Estimates for ideal, clean interfaces

When a TbZn (100)/Fe (100) junction is calculated with estimated r2SCAN+rVV10, the work of separation W_sep is 3.2 J/m2.
We ran estimated r2SCAN+rVV10 on a ScPt (110)/SiS₂ (100) junction (remark: this method failed a lab check: work of separation) and found that its work of separation W_sep is 0.5 J/m2.
When P63/mcm Ta5N6(10-10) on P3121 GeO2(10-11) is calculated with estimated r2SCAN+rVV10 (remark: this method failed a lab check: work of separation), the work of separation W_sep is 3.1 J/m2.
We ran estimated r2SCAN+rVV10 on a trigonal Si₃N₄ (101̄0)/BaSiN₂ (010) junction and found that its work of separation W_sep is 2.3 J/m2.
When a Mo (110)/TiSi (001) junction is calculated with estimated r2SCAN+rVV10, the work of separation W_sep is 3.9 J/m2.
When Pmmn Cu3Al(100) on P63/mmc La(0001) is calculated with estimated r2SCAN+rVV10, the work of separation W_sep is 2.6 J/m2.
When a Cu (111)/BaS₃ (001) junction is calculated with estimated r2SCAN+rVV10 (remark: this method failed a lab check: work of separation), the work of separation W_sep is 1.6 J/m2.
When a CaI₂ (0001)/Li₂Te (111) junction is calculated with estimated r2SCAN+rVV10, the work of separation W_sep is 0.2 J/m2.
We ran estimated r2SCAN+rVV10 on an In (110)/Ti₃AlN (100) junction and found that its work of separation W_sep is 1.9 J/m2.
When Im-3m Li(100) on Cmcm ScSi(111) is calculated with estimated r2SCAN+rVV10, the work of separation W_sep is 1.4 J/m2.
When F-43m HoNiSb(110) on I-42d AgAlTe2(101) is calculated with estimated r2SCAN+rVV10, the work of separation W_sep is 1.1 J/m2.
We ran estimated r2SCAN+rVV10 on a Nb₅Se₄ (110)/TaS₂ (0001) junction and found that its work of separation W_sep is 0.8 J/m2.
We ran estimated r2SCAN+rVV10 on a BiTi₈O₇ (010)/BaTe₃ (100) junction (remark: this method failed a lab check: work of separation) and found that its work of separation W_sep is 1.2 J/m2.
When a BiInO₃ (100)/SrSnO₃ (010) junction is calculated with estimated r2SCAN+rVV10, the work of separation W_sep is 1.4 J/m2.
We ran estimated r2SCAN+rVV10 on a SnF₄ (001)/AgGaS₂ (101) junction and found that its work of separation W_sep is 0.3 J/m2.
We ran estimated r2SCAN+rVV10 on a NaMgF₃ (010)/La₂TiO₅ (100) junction and found that its work of separation W_sep is 1.4 J/m2.